# Predictions of a model fitted to DFT for real and hypothetical materials (not simulated directly)

According to ML-r²SCAN+rVV10, P-3m1 ThCu2P2(0001) on Pmmm KAuO2(011) (remark: this method failed a lab check) has an interface separation energy of 0.77 J/m2.
At the ML model of the study of adsorption in HSE06 (starting from r²SCAN's structures) level, the (0001) surface of SnBi2Te4 (R-3m) shows a Cl adsorption energy (HSE06) of 0.83 eV.
According to ML-r²SCAN+rVV10 with HSE06 band edges, tin(101)/1L-BiOBr (remark: this method failed a lab check) has a Schottky barrier height for electrons of -0.35 eV.
According to ML-HSE06+SOC, an In0.25Al0.75As/In0.5Al0.5As0.9375Sb0.0625 heterostructure, coherently strained to (001)-oriented GaAs (remark: this method failed a lab check) has a conduction band step from In0.25Al0.75As to In0.5Al0.5As0.9375Sb0.0625 of -0.14 eV.